Estimates for ideal, clean interfaces

Q: What does ML-r²SCAN+rVV10 give for Pbam Y$_{4}$C$_{5}$ (100)/P6$_{3}$/mmc GaS (0001) (remark: this method failed a lab check: work of separation)?
A: The W$_{sep}$ is 0.9 J m⁻².

Task: estimate the ML-r²SCAN+rVV10 result for P42/mnm GeO2(100) on Pnma GeSe(100).
Answer: W$_{sep}$ 0.3 J m⁻²

Task: estimate the ML-r²SCAN+rVV10 result for R-3m PdCoO2(01-12) on Fm-3m Ag(100).
Answer: W$_{sep}$ 1.6 J m⁻²

Q: What does ML-r²SCAN+rVV10 give for Pm$\bar{3}$m TmTl (110)/P$\bar{6}$m2 MoC (11$\bar{2}$0)?
A: The W$_{sep}$ is 3.3 J m⁻².

Task: estimate the ML-r²SCAN+rVV10 result for Pnma PtSi (100)/I$\bar{4}$2d CdGeAs$_{2}$ (100) (remark: this method failed a lab check: work of separation).
Answer: W$_{sep}$ 1.8 J m⁻²

Q: What does ML-r²SCAN+rVV10 give for P4/mmm TiAl (101)/C2/m NbAs$_{2}$ (10$\bar{1}$)?
A: The W$_{sep}$ is 2.4 J m⁻².

Q: What does ML-r²SCAN+rVV10 give for P6$_{3}$mc MoN (11$\bar{2}$0)/Pm$\bar{3}$m VTc (111)?
A: The W$_{sep}$ is 4.5 J m⁻².

Task: estimate the ML-r²SCAN+rVV10 result for P-3m1 Sm2O2S(0001) on R-3m RbErO2(0001).
Answer: W$_{sep}$ 0.1 J m⁻²

Q: What does ML-r²SCAN+rVV10 give for P4/nmm TaMoN (001)/P2$_{1}$/m TaS$_{3}$ (10$\bar{2}$)?
A: The W$_{sep}$ is 0.8 J m⁻².

Task: estimate the ML-r²SCAN+rVV10 result for the Al$_{3}$Sc (111)–tugarinovite-type WO$_{2}$ (111) interface (remark: this method has passed no lab check, and failed one on pairs that react).
Answer: W$_{sep}$ 1.9 J m⁻²

Q: What does ML-r²SCAN+rVV10 give for Ag(001) on Ti-ended Ti3SiC2(0001) (312 MAX structure) (remark: this method has passed no lab check, and failed one on pairs that react)?
A: The W$_{sep}$ is 3.3 J m⁻².

Task: estimate the ML-r²SCAN+rVV10 result for Pnma IrSi (010)/Pnma NiSi (001).
Answer: W$_{sep}$ 3.3 J m⁻²

Q: What does ML-r²SCAN+rVV10 give for P6/mmm MgB$_{2}$ (0001)/P6/mmm TiB$_{2}$ (0001)?
A: The W$_{sep}$ is 9.3 J m⁻².

Task: estimate the ML-r²SCAN+rVV10 result for Cmcm Ca$_{3}$VN$_{3}$ (010)/Fddd RuGa$_{2}$ (010).
Answer: W$_{sep}$ 1.5 J m⁻²

Task: estimate the ML-r²SCAN+rVV10 result for Fm$\bar{3}$m ScSe (100)/P2$_{1}$/c Ca$_{3}$WO$_{6}$ (10$\bar{1}$) (remark: this method failed a lab check: work of separation).
Answer: W$_{sep}$ 1.5 J m⁻²

Q: What does ML-r²SCAN+rVV10 give for CuPd(110) on V2C(110) (ζ-Fe2N structure) (remark: this method has passed no lab check, and failed one on pairs that react)?
A: The W$_{sep}$ is 3.9 J m⁻².

Q: What does ML-r²SCAN+rVV10 give for I4/mcm TlInTe$_{2}$ (110)/I$\bar{4}$2d CuGaSe$_{2}$ (101)?
A: The W$_{sep}$ is 0.4 J m⁻².

Task: estimate the ML-r²SCAN+rVV10 result for P6$_{3}$/mmc TiSe (10$\bar{1}$0)/Fddd TiSi$_{2}$ (111).
Answer: W$_{sep}$ 1.6 J m⁻²

Q: What does ML-r²SCAN+rVV10 give for Fm$\bar{3}$m Pt (100)/P4/nmm ZrS (001)?
A: The W$_{sep}$ is 2.5 J m⁻².

Task: estimate the ML-r²SCAN+rVV10 result for Pmmn RuB$_{2}$ (110)/P4/mmm CoPt (001).
Answer: W$_{sep}$ 4.6 J m⁻²

Q: What does ML-r²SCAN+rVV10 give for Pnnm Pd$_{2}$B (110)/P$\bar{6}$m2 WC (11$\bar{2}$0)?
A: The W$_{sep}$ is 3.1 J m⁻².

Q: What does ML-r²SCAN+rVV10 give for Fddd TiGe2(111) on P21/c TaON(100) (remark: this method failed a lab check: work of separation)?
A: The W$_{sep}$ is 1.5 J m⁻².

Q: What does ML-r²SCAN+rVV10 give for Fm$\bar{3}$m HfN (100)/I4/mmm Pr$_{2}$O$_{2}$Te (101) (remark: this method failed a lab check: work of separation)?
A: The W$_{sep}$ is 0.9 J m⁻².

Task: estimate the ML-r²SCAN+rVV10 result for Pmmn Cu$_{3}$Sn (100)/C2/c Nb$_{2}$O$_{5}$ (100) (remark: this method failed a lab check: work of separation).
Answer: W$_{sep}$ 1 J m⁻²

Q: What does ML-r²SCAN+rVV10 give for Ce(111) on NbSi2(0001) (C40 structure) (remark: this method has passed no lab check, and failed one on pairs that react)?
A: The W$_{sep}$ is 3.1 J m⁻².

Q: What does ML-r²SCAN+rVV10 give for Pnma NiGe (001)/I$\bar{4}$2m Cu$_{2}$HgGeS$_{4}$ (001) (remark: this method failed a lab check: work of separation)?
A: The W$_{sep}$ is 1 J m⁻².

Task: estimate the ML-r²SCAN+rVV10 result for Pbcn W$_{2}$C (101)/Fm$\bar{3}$m Au (111).
Answer: W$_{sep}$ 3.5 J m⁻²

Task: estimate the ML-r²SCAN+rVV10 result for Fm-3m TaC(100) on I41/amd YPO4(110) (remark: this method failed a lab check: work of separation).
Answer: W$_{sep}$ 0.8 J m⁻²

Q: What does ML-r²SCAN+rVV10 give for Fm$\bar{3}$m Co (100)/Fm$\bar{3}$m Rb$_{2}$TeCl$_{6}$ (111) (remark: this method failed a lab check: work of separation)?
A: The W$_{sep}$ is 1 J m⁻².

Q: What does ML-r²SCAN+rVV10 give for P6/mmm LaGa$_{2}$ (0001)/P6$_{3}$/mcm Ta$_{5}$N$_{6}$ (0001)?
A: The W$_{sep}$ is 2.2 J m⁻².

Q: What does ML-r²SCAN+rVV10 give for P63/mmc Tc(10-10) on Fm-3m Pt(111)?
A: The W$_{sep}$ is 5.1 J m⁻².

Task: estimate the ML-r²SCAN+rVV10 result for Im$\bar{3}$m W (110)/F$\bar{4}$3m ScNiSb (110) (remark: this method failed a lab check: work of separation).
Answer: W$_{sep}$ 3.8 J m⁻²